amorphous SiO$_{2}$-Sc$_{2}$O$_{3}$-Al$_{2}$O$_{3}$ (20.5 mol% Sc$_{2}$O$_{3}$ and 7.7 mol% Al$_{2}$O$_{3}$, balance SiO$_{2}$) by an ML model of a learned potential → volumetric mass density 2.70 g/cm^3
amorphous Te$_{44}$Se$_{38}$Sb$_{18}$ by an ML model of a learned potential → volumetric mass density 5.44 g/cm^3
amorphous MgO-SiO$_{2}$-La$_{2}$O$_{3}$ (40 mol% SiO$_{2}$ and 8.1 mol% La$_{2}$O$_{3}$, balance MgO) by an ML model of a learned potential → volumetric mass density 3.48 g/cm^3
amorphous Si74La26 oxynitride with 8% N by an ML model of a learned potential → volumetric mass density 3.46 g/cm^3